Surrogate-model predictions

We ran surrogate HSE06 on substitutional Te on the O sublattice paired with an O atom at an interstitial site in monoclinic HfO2 (P21/c) (remark: shallow levels aren't counted) and found that its +2/0 transition level relative to the CBM (downward) is 3.25 eV.
We ran ML-estimated HSE06 on Mn on Al's site next to Re on Al's site in wurtzite AlN and found that its binding energy with the Fermi level at mid-gap is 0.97 eV.
When interstitial C next to interstitial Cu in diamond cubic Si (Fd-3m) is calculated with estimated HSE06, the defect-pair binding energy for C_i(-1) + Cu_i(0) → C_i–Cu_i(-1) is 1.61 eV.
We ran surrogate HSE06 on the Zn_Al-N_i pair in α-Al2O3 (remark: shallow levels aren't counted) and found that its thermodynamic +1/0 level above the valence band is 2.06 eV.
We ran surrogate HSE06 on In on Ga's site next to Lu on Ga's site in wurtzite GaN (P63mc) and found that its complex binding energy for total charge 0 is -0.04 eV.
When interstitial N beside interstitial Cu in 4H-SiC (P63mc) is calculated with ML-HSE06 (remark: shallow levels aren't counted), the +2/+1 charge-state transition energy above the VBM is 0.35 eV.
When an In_Hf substitution next to a Zn atom occupying a Zr site in HfZrO4 (Pc) (an ordered alloy) is calculated with surrogate HSE06, the binding energy when E_F lies at the conduction band's bottom is -0.31 eV.
When Sr occupying one B site adjacent to As occupying one B site in cubic BN is calculated with estimated HSE06, the energy released by the reaction As_B(0) + Sr_B(-1) → As_B–Sr_B(-1) is 0.41 eV.